formula & space group & case & functional & remark & result \\
\hline
I41/a CaMoO4(001) on Pna21 CdP2(100) & - & - & ML-r2SCAN+rVV10 with HSE06 band edges & - & valence band offset E$_v$(CaMoO$_4$) − E$_v$(CdP$_2$) -3.69 eV \\
Ba$_2$HfO$_4$ & I4/mmm & La$_{\mathrm{Ba}}$ center & ML-HSE06 & further charges may be stable & trap level E$_t$ − E$_v$ (+/0) 4.88 eV \\
Y3V4Ge2 & P-62m & - & ML-r²SCAN & - & bulk modulus 80 GPa \\
Tl(0001) deposited on ScPO$_4$(100) & - & - & ML-r2SCAN+rVV10 & this method failed a lab check & work of separation W$_{sep}$ 0.39 J m-2 \\
LaScO$_3$/Ba$_{0.5}$Pb$_{0.5}$Zr$_{0.5}$Ge$_{0.5}$O$_3$ heterojunction, (001) orientation, at the in-plane lattice constant of Na$_{0.5}$Ag$_{0.5}$TaO$_3$ & - & - & an ML model of a dielectric-dependent hybrid + spin-orbit coupling & this method failed a lab check & valence band offset E$_v$(LaScO$_3$) − E$_v$(Ba$_{0.5}$Pb$_{0.5}$Zr$_{0.5}$Ge$_{0.5}$O$_3$) -0.44 eV \\
Sc3O4 & C2/m & - & ML-r²SCAN & - & electron-phonon resistivity at 300 K 39.6 μΩ·cm \\
Al2Te3 & P-3m1 & (0001) surface & ML-RPBE & - & ΔE_C (RPBE) 4.54 eV \\
Ga3PN4O13 & P-3 & (10-11) surface & ML-r²SCAN & - & IP 7.73 eV \\